{"compound": "Na(110) on Ga2O3(11−20) (corundum structure)", "method": "ML-r²SCAN+rVV10", "remark": "this method failed a lab check", "work of interfacial separation per unit area [J/m²]": 1.33}
{"compound": "amorphous Si5Ge3Se92", "method": "ML-r²SCAN+rVV10", "remark": "a learned potential made the glass", "density ρ [g cm⁻³]": 4.06}
{"compound": "Hf(SO4)2", "space_group": "P-3, no. 147", "method": "ML-r²SCAN+rVV10", "predicted electronic band gap [eV]": 5.24}
{"compound": "HfPd2Nb3(100) surface", "space_group": "C2/m, no. 12", "method": "ML-r²SCAN", "E_surf [J/m²]": 2.08}
{"compound": "amorphous Si89Ti6Zr5 oxide", "method": "ML-r²SCAN+rVV10", "remark": "a learned potential made the glass", "density ρ [g cm⁻³]": 2.38}
{"compound": "C2MnCoGe2", "space_group": "P21/m, no. 11", "method": "ML-r²SCAN", "B0 [GPa]": 122}
{"compound": "Ca2Si2As3P(20-1) surface", "space_group": "C2, no. 5", "method": "ML-r²SCAN", "ionization potential [eV]": 4.44}
{"compound": "Ca4Tb4Ga3Sb3", "space_group": "C2, no. 5", "method": "ML-r²SCAN+rVV10", "free-carrier plasma frequency [eV]": 1.51}
{"compound": "Be2Co3PdS6", "space_group": "Cmm2, no. 35", "method": "ML-r²SCAN", "bulk resistivity at room temperature [uOhm cm]": 71}
{"compound": "ScSb (100) with a K2Te (110) overlayer", "method": "ML-r²SCAN+rVV10", "remark": "this method failed a lab check", "interface separation energy [J/m²]": 0.47}
{"compound": "CaTiO3 (100)–Sb (0001) interface", "method": "ML-r²SCAN+rVV10 with HSE06 band edges", "Ec − EF at the interface [eV]": 0.65}
{"compound": "non-crystalline Mg0.57Si0.43O1.168N0.175", "method": "an ML model of a learned potential", "density ρ [g cm⁻³]": 2.76}
{"compound": "TiPt3(111) surface", "space_group": "Pm-3m, no. 221", "method": "ML-r²SCAN", "E_ads(H) from r2SCAN [eV]": -0.63}
{"compound": "Sr2Ge3O8", "space_group": "P-3, no. 147", "method": "ML-r²SCAN", "B0 [GPa]": 117}
{"compound": "non-crystalline Ge9Te31S60", "method": "ML-r²SCAN+rVV10", "remark": "a learned potential made the glass", "density ρ [g cm⁻³]": 3.65}
{"compound": "AuCdSi3As5", "space_group": "C2221", "method": "ML-r²SCAN+rVV10", "E_form [eV/atom]": -0.07}
{"compound": "non-crystalline (Lu2O3)0.407(B2O3)0.288(SiO2)0.305", "method": "ML-r²SCAN", "remark": "a learned potential made the glass", "dielectric constant κ (static)": 9.3}
{"compound": "Na2BeSe2", "space_group": "P-4m2, no. 115", "system": "neutral vacant Se site (Va(Se)), Se-rich", "method": "ML-r²SCAN+rVV10", "formation enthalpy [eV]": 4.29}
{"compound": "t-ZrO2 (001)/BaMg2P2 (0001) interface", "method": "ML-r²SCAN+rVV10 with HSE06 band edges", "valence band offset ΔEv (positive if lower in the substrate) [eV]": -3.88}
{"compound": "non-crystalline Si0.62Ca0.23Y0.15O1.275N0.28", "method": "ML-r²SCAN", "remark": "a learned potential made the glass", "dielectric constant κ (static)": 9.2}
{"compound": "ScPt on GaN(000-1)", "method": "ML-r²SCAN with HSE06 band edges", "remark": "this method failed a lab check", "Ec − EF at the interface [eV]": 0.66}
{"compound": "Zr3SeS3(130) surface", "space_group": "P42/n, no. 86", "method": "ML-r²SCAN", "E_surf [J/m²]": 0.58}
{"compound": "Li3BaHoO4", "space_group": "P21/m, no. 11", "method": "ML-r²SCAN", "κL (avg., isotopically pure, 300 K, r2SCAN-BTE) [W/m-K]": 2.69}
{"compound": "La6As2N", "space_group": "P21/c", "method": "ML-r²SCAN+rVV10", "predicted electronic band gap [eV]": 0.00}